ML estimates for known or invented materials.

ML-DFT (r2SCAN) gives ordered Hf1.5Ti0.5SnC (P-4m2, no. 115) an intensity reflection coefficient at 450 nm of 47 %.

ML-DFT (r2SCAN) gives a neutral O vacancy in YAl12O20 (I23) a vacancy-induced change in total magnetic moment of -0.16 μ_B.